Task: estimate the ML-r2SCAN+U+rVV10 result for FeC6O4Br2·3H2O (space group C2/c).
Answer: hole effective mass 6.0 m₀

Task: estimate the ML-DFT (r2SCAN) result for BaCaAuSi₃ (space group #69).
Answer: bulk modulus B 67 GPa

Q: What does ML-DFT (r2SCAN) give for ZrTiPt₂Sn₂ (space group #147)?
A: The shear elastic modulus is 60 GPa.

Task: estimate the ML-r2SCAN+rVV10 result for Rb2Hg3Br8 (space group C2/m).
Answer: effective mass of electrons 0.52 m₀

Q: What does ML-HSE06 + SOC give for the Ga₀.₄₃₇₅In₀.₅₆₂₅As/InSb₀.₂₅As₀.₇₅ interface, strained to InP (110) (remark: this method failed a lab check)?
A: The conduction band offset ΔEc (positive if lower in In₀.₅₆₂₅Ga₀.₄₃₇₅As) is 0.02 eV.

Q: What does ML-DFT (r2SCAN) give for ThSnPo (space group P4/nmm)?
A: The plasma frequency ωp is 3.88 eV.

Q: What does ML-hybrid DFT (HSE06) give for PdSeF₆(123̄2) surface (space group #148) (from the bulk band edges)?
A: The VBM depth below vacuum is 8.60 eV.

Q: What does ML-hybrid DFT (HSE06) give for Sr₄PbSe₅ (space group #87)?
A: The estimated band gap is 2.78 eV.

Task: estimate the ML-DFT (r2SCAN) result for Y₄MgAl₃ (space group #123).
Answer: shear elastic modulus 37.4 GPa

Task: estimate the ML-r2SCAN+rVV10 result for A15 Nb₃Au(110) deposited on cubic LaSn₃(110), coincidence cell 3 (remark: this method failed a lab check).
Answer: separation work 3.13 J m⁻²

Q: What does ML-DFT (r2SCAN) give for amorphous Sn₀.₈₉Si₀.₁₁O₂ (remark: a learned potential made the glass)?
A: The low-frequency dielectric constant is 13.6.

Task: estimate the ML-DFT (r2SCAN) result for MnIn₂Si₂ (space group #12) (remark: without LO-TO splitting).
Answer: highest Γ-point phonon frequency 370 cm^-1

Q: What does ML-DFT (r2SCAN) give for OsZr on amorphous Al2O3 with 4.5 O/nm² between them (remark: a learned potential made the glass)?
A: The unrelaxed work of adhesion is 3.09 J m⁻².

Q: What does an ML model of a dielectric-dependent hybrid + SOC give for β-Al0.75In0.5Ga0.75O3/β-Al1.5Ga0.5O3 on β-Ga2O3(001) (remark: this method failed a lab check)?
A: The valence band offset ΔEv (positive if lower in β-Al₁.₅Ga₀.₅O₃) is 0.42 eV.

Q: What does ML-DFT (r2SCAN) give for Ca6In10Co7Pt4C (space group Cmcm)?
A: The bulk modulus B is 81 GPa.

Q: What does ML-B3LYP give for Zr2GeO6 (space group P-31m)?
A: The high-frequency dielectric constant is 4.59.

Task: estimate the ML-r2SCAN+rVV10 result for amorphous Si66B21Mg13 oxynitride with 26% N (remark: a learned potential made the glass).
Answer: mass per unit volume 2.45 g cm⁻³

Q: What does ML-DFT (r2SCAN) give for the Ca impurity in HCP Co at T = 500 K?
A: The free energy of grain boundary segregation is -1.39 eV.

Q: What does ML-r2SCAN+rVV10 give for a neutral missing manganese atom in CuMnTe₂ (space group #115) (Mn-rich)?
A: The formation energy E_f is 2.32 eV.

Q: What does ML-r2SCAN+rVV10 with HSE06 band edges give for interstitial Na in In7AlAs8 (space group F-43m) (in the growth that favours it most) (remark: further charges may be stable)?
A: The energy of defect formation with the Fermi level at the gap centre is 0.24 eV.

Task: estimate the ML-r2SCAN+rVV10 result for amorphous Zn₀.₁₂Sb₀.₁₅Te₀.₇₃ (remark: a learned potential made the glass).
Answer: formation energy per atom (E_form) -0.03 eV/atom

Q: What does ML-r2SCAN+rVV10, quasi-harmonic to first order give for SnSeO (space group P21/c)?
A: The mean linear thermal expansion coefficient at 300 K from r2SCAN is 13.1 ×10⁻⁶ K⁻¹.

Q: What does ML-DFT (r2SCAN) give for HgBe₂(AsO₄)₂ (space group #164)?
A: The hole effective mass is 2.61 m₀.

Task: estimate the ML-r2SCAN+rVV10 result for Ga2P6Se5S (space group C2) (at 300 K).
Answer: phonon thermal conductivity of the isotopically pure crystal 5.2 W m⁻¹ K⁻¹

Q: What does ML-r2SCAN+rVV10 give for Na₄SnSe₄(001) surface (space group #114)?
A: The surface formation energy is 0.37 J m⁻².

Q: What does ML-r2SCAN+rVV10, averaged at 300 K give for O2S2 (space group Pa-3)?
A: The avg. mh* is 2.86 m₀.

Q: What does ML-r2SCAN with HSE06 band edges give for Ca on AlGaN2(000-1) (remark: this method failed a lab check)?
A: The Ec − EF at the interface is 2.03 eV.

Q: What does ML-DFT (r2SCAN) give for Zr2MnPdSe4 (space group P63/mmc)?
A: The bulk modulus B is 86 GPa.

Task: estimate the ML-DFT (r2SCAN) result for Zr₂₄N₃₁ (space group #146).
Answer: shear elastic modulus 108 GPa

Task: estimate the ML-DFT (r2SCAN) result for PbLuSe2 (space group P21/c).
Answer: ΔHf -1.38 eV/atom

Q: What does ML-r2SCAN, quasi-harmonic to first order give for Ag₃Sn (space group #44)?
A: The mean linear thermal expansion coefficient at 300 K from r2SCAN is 23.5 ×10⁻⁶ K⁻¹.

Q: What does ML-r2SCAN+U give for SiNi₁₆Sn₉Pb₆O₄₈ (space group #146)?
A: The hole effective mass is 7.7 m₀.